Estimated by a model fitted to DFT

crystal & case & method & binding energy (energy released on pairing) for $\mathrm{I_{Si}}^{+3}$ + $\mathrm{Be_{i}}^{+2}$ → ($\mathrm{I_{Si}}$–$\mathrm{Be_{i}}$)$^{+5}$ [eV] \\
\hline
4H-SiC & interstitial Be atom complexed with an I atom occupying a Si lattice site ($\mathrm{Be_{i}}$–$\mathrm{I_{Si}}$) & ML-hybrid DFT (HSE06) & -2.51 \\